melt-quenched amorphous (TiO2)0.734(Y2O3)0.266
functional: ML-r²SCAN+rVV10
remark: a learned potential made the glass
density: 4.55 g/cm³